{"formula": "RbAgBiF₅", "sg": "No. 15", "xc": "ML-HSE06 hybrid DFT", "estimated VBM–CBM gap [eV]": 4.66}
{"formula": "AcGaSeO₆", "sg": "No. 156", "xc": "ML-HSE06 hybrid DFT", "estimated VBM–CBM gap [eV]": 4.29}
{"formula": "MgZrF6", "sg": "Fm-3m", "xc": "ML-HSE06 hybrid DFT", "estimated VBM–CBM gap [eV]": 9.26}
{"formula": "Li₃NbSe₄", "sg": "No. 13", "xc": "ML-HSE06 hybrid DFT", "estimated VBM–CBM gap [eV]": 1.15}
{"formula": "Zr₂TeS₂", "sg": "No. 71", "xc": "ML-HSE06 hybrid DFT", "estimated VBM–CBM gap [eV]": 0.00}
{"formula": "Hg2Y2O8·H2O", "sg": "C2/c", "xc": "ML-HSE06 hybrid DFT", "estimated VBM–CBM gap [eV]": 3.19}
{"formula": "C12H10Br2N2S2", "sg": "Cc", "xc": "ML-HSE06 hybrid DFT", "estimated VBM–CBM gap [eV]": 3.70}
{"formula": "Mg₃Be₂ZnBr₁₂", "sg": "No. 10", "xc": "ML-HSE06 hybrid DFT", "estimated VBM–CBM gap [eV]": 4.87}
{"formula": "Cu₂Nb₂O₇", "sg": "No. 2", "xc": "ML-HSE06 hybrid DFT", "estimated VBM–CBM gap [eV]": 3.51}
{"formula": "Cd2SeS", "sg": "P-4m2", "xc": "ML-GW (G₀W₀@r2SCAN)", "estimated VBM–CBM gap [eV]": 2.00}
{"formula": "Y₃In₂Al₃O₁₂", "sg": "No. 230", "xc": "ML-HSE06 hybrid DFT", "estimated VBM–CBM gap [eV]": 5.45}
{"formula": "Sr2Cu2O3", "sg": "P3m1", "xc": "ML-HSE06 hybrid DFT", "estimated VBM–CBM gap [eV]": 3.32}
{"formula": "CeAs₃S₆", "sg": "No. 11", "xc": "ML-HSE06 hybrid DFT", "estimated VBM–CBM gap [eV]": 1.36}
{"formula": "Cu3Ga2", "sg": "C2/m", "xc": "ML-HSE06 hybrid DFT", "estimated VBM–CBM gap [eV]": 0.00}
{"formula": "In₆Ag₄Sb₃SeS₆", "sg": "No. 12", "xc": "ML-GW (G₀W₀@HSE06)", "estimated VBM–CBM gap [eV]": 0.36}
{"formula": "Ti₃WN₆", "sg": "No. 206", "xc": "ML-HSE06 hybrid DFT", "estimated VBM–CBM gap [eV]": 1.09}
{"formula": "VAlRuSn", "sg": "No. 216", "xc": "ML-HSE06 hybrid DFT", "estimated VBM–CBM gap [eV]": 0.09}
{"formula": "Cs₄Np₂Si₄Te₇S", "sg": "No. 119", "xc": "ML-HSE06 hybrid DFT", "estimated VBM–CBM gap [eV]": 1.38}
{"formula": "LiGd₈Ru₃O₁₈", "sg": "No. 164", "xc": "ML-HSE06 hybrid DFT", "estimated VBM–CBM gap [eV]": 1.13}
{"formula": "BaLa₄Si₃O₁₃", "sg": "No. 174", "xc": "ML-HSE06 hybrid DFT", "estimated VBM–CBM gap [eV]": 6.17}
{"formula": "K₂Na₆Co₇ZnH₂₄", "sg": "No. 148", "xc": "ML-HSE06 hybrid DFT", "estimated VBM–CBM gap [eV]": 0.30}
{"formula": "LaMo(BO₃)₂", "sg": "No. 148", "xc": "ML-HSE06 hybrid DFT", "estimated VBM–CBM gap [eV]": 3.91}
{"formula": "KAlBr4", "sg": "Pnna", "xc": "ML-HSE06 hybrid DFT", "estimated VBM–CBM gap [eV]": 5.63}
{"formula": "RbBaCoF₆", "sg": "No. 156", "xc": "ML-HSE06 hybrid DFT", "estimated VBM–CBM gap [eV]": 4.50}